Estimates, from a fitted model

# ML-estimated band gap energy [eV]; ML-estimated volume per atom [Å³]; ML-estimated formation enthalpy [eV/atom]; ML-estimated thermal conductivity [W/m·K]
Na₁.₈₅Cd₀.₄₄Si₀.₀₄Sn₀.₉₆Ge₀.₆₆S₄.₁: 2.51 24.1 -0.84 0.70
Bi₂AuI₀.₉₇S₄Br₀.₀₃: 1.07 26.2 -0.24 0.59
Cu₁.₈S₀.₂₅Se₀.₇₅: 1.57 16.32 -0.19 1.01
KDyC₁.₉₇Se₀.₀₃O₆ (C2/c): 5.66 13.05 -2.37 1.72
NaCo(MoO₄)₂ (P-3m1): 2.11 14.27 -1.89 2.46
Rb₃Pd₃Cl₆.₄₈Br₁.₅₂OH: 1.86 25.8 -1.21 0.61
SrAg2GeSe4 (I-42m): 1.36 25.3 -0.77 0.52
Te₀.₂Se₀.₈: 1.44 27.8 -0.01 1.23